crystal; space group; method; result
O6W3Bi; P2_1/m; ML-r²SCAN; estimated band gap with spin-orbit coupling 0.0 eV
Y4SrSi3; P4/mmm; ML-r²SCAN; colour CIELAB (L*) 74
Cu2Pt3O8; C2/m; ML-r2SCAN+U; net magnetic moment 0.00 μB/atom
SrCuAs(0001) (P6_3/mmc)/potassium chloride (100) (Fm-3m) heterojunction; -; ML-r2SCAN+rVV10 with HSE06 band edges; conduction offset (film less substrate) 0.0 eV